However they are worded, all statements below give machine-learned estimates of the named method's results, not calculations or measurements. Some random noise has been added.

When germanium with the Li_i defect sitting right next to Se at a site normally held by Ge (remark: all defects neutral) is treated with estimated HSE06, the defect-pair binding energy is 1.0 eV.
Checked the estimated HSE06 interstitial trapping energy for germanium containing an extra F atom between lattice sites attached to a vacancy with three Si on neighbouring lattice sites (remark: all defects neutral) and got 2.0 eV.
[estimated HSE06] The pair binding energy (neutral charge states, negative if unbound) for Hf occupying one Si site and the Y-on-Ge substitution on neighbouring sites in SiGe is 2.18 eV.
The estimated HSE06 data give the trapping energy (energy released when the neutral cluster binds one more neutral interstitial) for C at an interstitial site held at a vacancy with one Sn on neighbouring lattice sites in silicon as 5.7 eV.
The estimated HSE06 defect-pair binding energy (all species neutral, positive for attraction) for a pair of adjacent defects in SiGe (F-43m) comprising Li occupying one Ge site and a single W interstitial is 2.7 eV.
Estimated HSE06 | the N_i defect added to a monovacancy with two As substituted in its first shell in silicon | interstitial binding energy (relative to the existing neutral cluster and a distant neutral interstitial, positive if bound) | about 2.7 eV
Within estimated HSE06, the pair dissociation energy (energy needed to split the neutral pair into isolated neutral defects) for the Cu_Ge substitutional defect as a nearest neighbour of F occupying one Ge site in germanium comes to 1.3 eV.
The estimated HSE06 result for the total complex binding energy (summed formation energies of the neutral constituents minus that of the neutral cluster) of a vacancy with one P and one As on neighbouring lattice sites in Ge (Fd-3m) is about 3.08 eV.
Within the estimated HSE06 approximation, the complex binding energy (sum of the two neutral formation energies minus that of the neutral pair) for Re on a host lattice site next to a substitutional Ba atom in silicon takes the value 2.54 eV.
If estimated HSE06 is used for a cluster of two Ga and one Be substituted next to a vacancy in germanium, the resulting vacancy-dopant cluster binding energy (amount by which the neutral cluster lies below all its isolated neutral parts) is 1.8 eV.
For substitutional Na on the Si site in the first coordination shell of the Cl_Si substitutional defect in Si (Fd-3m), the neutral binding energy (referenced to the two isolated neutral defects, positive if pairing is favoured) at the estimated HSE06 level of theory is 3.68 eV.
According to estimated HSE06, the pair binding energy (neutral charge states, negative if unbound) for the 1NN complex of F substituting for Si with one La atom in place of a host Ge atom in SiGe (F-43m) equals about 3.74 eV.
Q: What is the estimated HSE06 pair binding energy (neutral charge states, negative if unbound) for Y substituting for Ge in the first coordination shell of the S interstitial in germanium? A: about 2.0 eV.
Turning to a vacancy decorated with one Si on adjacent substitutional sites in Ge (Fd-3m) after capturing the C_i defect (remark: all defects neutral), the estimated HSE06 interstitial-to-cluster binding energy amounts to 4.8 eV.
The estimated HSE06 number for the total complex binding energy (summed formation energies of the neutral constituents minus that of the neutral cluster) of the dopant-decorated vacancy SbS3V in silicon is 10.0 eV.
Based on estimated HSE06, the binding energy (separated minus paired, all defects neutral) for the 1NN complex of the F_i defect with the Ru-on-Ge substitution in SiGe (F-43m) is estimated at about 0.6 eV.
Here the overall binding energy for a vacancy with two N and two Sn on neighbouring lattice sites in Si (remark: all defects neutral) is given by estimated HSE06 as about 6.4 eV.
